YNi2CP (Cmcm) / ML-DFT-r2SCAN / imaginary part of the interband dielectric function at 1 eV 27
Y2Al7 (R-3m) / ML-DFT-r2SCAN / imaginary part of the interband dielectric function at 1 eV 56